Rough figures, taken from calculations and perturbed at random

| Compound | Symmetry | System | Theory | Remark | Result |
|---|---|---|---|---|---|
| wurtzite BeO | - | point defect Vac_{O} | approximate HSE06 | some electrons of v_O(-4) may be the host's own; v_O(-4) has rearranged away from the named sites; v_O(-4) may not be converged; the host may rearrange around v_O(-4) | E(−2/−4) - E_VBM 8.56 eV |
| GaSb | - | Vac_{Sb}–Zn_{Ga} pair | approximate HSE06 | - | E(+2/0) - E_VBM 0.2 eV |
| 4H-CSi | - | Cl_{C}–C_{Si} pair | approximate HSE06 | C_Si–Cl_C can rearrange into a lower defect | E(+3/+2) - E_VBM 1.05 eV |
| ZrSiO4 | I41/amd | Zr vacancy | approximate HSE06 | the host may rearrange around v_Zr(0) | E(0/−2) - E_VBM 1.72 eV |
| AlN | - | O_{N}–Li_{Al} pair | approximate HSE06 | - | E(0/−1) - E_VBM 1.53 eV |
| InP | - | point defect Ga_{P} | approximate HSE06 | - | E(−1/−2) - E_VBM 0.49 eV |
| h-BN | P63/mmc | Mg on B's site next to Si on B's site | approximate HSE06 | - | E(+1/0) - E_VBM 1.05 eV |
| CaF₂ | Fm3̄m | La_{Ca}–La_{Ca} pair | approximate HSE06 | - | E(+2/+1) - E_VBM 7.59 eV |